Machine-learning estimates, not calculations

Within estimated hybrid DFT (HSE06), a defect pair of Na at an interstitial site and vanadium at an interstitial site in rutile TiO2 (remark: shallow levels aren't counted) is found to have a transition level above valence band (+4/+3) of 2 eV.
Within ML-predicted hybrid DFT (HSE06), Mo(Ga)–Sc(Ga) in beta-Ga2O3 is found to have a binding energy (positive if they attract) (Mo_Ga(+3) + Sc_Ga(0) → Mo_Ga–Sc_Ga(+3)) of 0 eV.
Within ML-hybrid DFT (HSE06), F(i)–O(i) in bixbyite In2O3 (Ia-3, no. 206) is found to have a binding energy (positive if they attract) (Fermi level at the host's own trapped hole's level) of 0.09 eV.
Within estimated hybrid DFT (HSE06), P(O)–F(i) in ferroelectric orthorhombic HfO2 (remark: shallow levels aren't counted) is found to have a transition level above valence band (+2/0) of 2.64 eV.
Within ML-predicted hybrid DFT (HSE06), P(O)–Sr(Al) in theta-Al2O3 is found to have a binding energy (positive if they attract) (P_O(+1) + Sr_Al(-1) → P_O–Sr_Al(0)) of 1.24 eV.
Al(Mo)–V(S) in 2H-MoS2 was studied in ML-estimated hybrid DFT (HSE06) (remark: shallow levels aren't counted), where its transition level above valence band (-1/-2) equals 0.46 eV.
Ag(Ga)–V(N) in GaN was studied in estimated hybrid DFT (HSE06), where its binding energy (positive if they attract) (Fermi level at the valence band's top) equals 1.61 eV.
Pt(C)–O(i) in 4H-SiC (P6_3mc, no. 186) was studied in ML-hybrid DFT (HSE06), where its binding energy (positive if they attract) (between neutral defects) equals 1.5 eV.